Estimates, from a fitted model

Each compound, then its ML-estimated C12 [GPa]
Ti0.84Fe0.16 90
Fe0.42Pt0.58 140
cubic W0.95As0.05 [Im-3m] 220
SBr6 5.5
La0.75Li0.25 19
KRb2PbBrO5 21
V0.24Ni0.76 180
Ag2O7SrTe2 52
Hf3Cr4 55
Hf3Mg2Sn4 58
NiCuO2 110
RbBiBr4 9
HfO3 120
Li6HfO5 59
MnCu2Ge 100
RbIr6F19 37
Hf3Mg3Al2O12 120
GdSbO4 73
Ho2Ga4Ge2O13 100
Cu0.98Au0.02 120
Sb0.95Sc0.05 25
MnCdPd2 110
Re0.3Tc0.7 250
KRbSO4 23